# Output of a DFT surrogate for materials that may not exist

Q: What does ML-DFT (r2SCAN) give for V12MoRu3 (P4/mmm)?
A: The optical reflectivity R at 650 nm is 62.8 %.

Q: What does ML-DFT (r2SCAN) give for PtRhSc2 (P4/mmm, no. 123)?
A: The optical reflectivity R at 650 nm is 62.5 %.

Task: estimate the ML-DFT (r2SCAN) result for MgAu4Al3 (I4/mmm).
Answer: optical reflectivity R at 650 nm 82.7 %

Task: estimate the ML-DFT (r2SCAN) result for In4LaBa (F-43m, no. 216).
Answer: optical reflectivity R at 650 nm 61.2 %

Q: What does ML-DFT (r2SCAN) give for CrNb4 (I4/mmm, no. 139)?
A: The optical reflectivity R at 650 nm is 60.8 %.

Q: What does ML-DFT (r2SCAN) give for Al2Ga8Nb (C2/m, no. 12)?
A: The optical reflectivity R at 650 nm is 66.5 %.

Task: estimate the ML-DFT (r2SCAN) result for Cr4SiAl (Cmmm, no. 65).
Answer: optical reflectivity R at 650 nm 52.7 %

Q: What does ML-DFT (r2SCAN) give for Y4N3Ge (P4/mmm, no. 123)?
A: The optical reflectivity R at 650 nm is 40.0 %.

Q: What does ML-DFT (r2SCAN) give for AgGa2 (P4/nmm)?
A: The optical reflectivity R at 650 nm is 75.6 %.

Q: What does ML-DFT (r2SCAN) give for AgTiCu2Te4 (I-42m, no. 121)?
A: The optical reflectivity R at 650 nm is 34.1 %.

Task: estimate the ML-DFT (r2SCAN) result for AgPdSr2 (P21/m, no. 11).
Answer: optical reflectivity R at 650 nm 55.6 %

Task: estimate the ML-DFT (r2SCAN) result for Pd4HfZn (C2/m, no. 12).
Answer: optical reflectivity R at 650 nm 48.9 %

Q: What does ML-DFT (r2SCAN) give for ScBCuAl (F-43m, no. 216)?
A: The optical reflectivity R at 650 nm is 52.0 %.

Q: What does ML-DFT (r2SCAN) give for AlRu2Sc3 (P4/mmm, no. 123)?
A: The optical reflectivity R at 650 nm is 48.3 %.

Q: What does ML-DFT (r2SCAN) give for BiAl4Au3Ra2 (P-4m2, no. 115)?
A: The optical reflectivity R at 650 nm is 56.4 %.

Task: estimate the ML-DFT (r2SCAN) result for Al9Mn2 (Amm2, no. 38).
Answer: optical reflectivity R at 650 nm 59.9 %

Task: estimate the ML-DFT (r2SCAN) result for Zn2Sc5Ag (Immm, no. 71).
Answer: optical reflectivity R at 650 nm 55.9 %

Q: What does ML-DFT (r2SCAN) give for AgRh3La2Sb4 (P-4m2, no. 115)?
A: The optical reflectivity R at 650 nm is 42.7 %.

Task: estimate the ML-DFT (r2SCAN) result for ZnCo4Mn (C2/m, no. 12).
Answer: optical reflectivity R at 650 nm 59.3 %

Q: What does ML-r2SCAN+rVV10 give for Sc6CdTe5 (C2/m)?
A: The optical reflectivity R at 650 nm is 38.3 %.

Task: estimate the ML-DFT (r2SCAN) result for In4RhY (Cmcm, no. 63).
Answer: optical reflectivity R at 650 nm 60.0 %

Task: estimate the ML-DFT (r2SCAN) result for Pd4In3Ge2 (P-3m1, no. 164).
Answer: optical reflectivity R at 650 nm 62.1 %

Q: What does ML-DFT (r2SCAN) give for Au2Pd4Ni4Cu2Ga7Zn7 (Pm, no. 6)?
A: The optical reflectivity R at 650 nm is 62.3 %.

Task: estimate the ML-DFT (r2SCAN) result for Mo5Zn2Nb5Mn3Ta5 (Cm, no. 8).
Answer: optical reflectivity R at 650 nm 60.7 %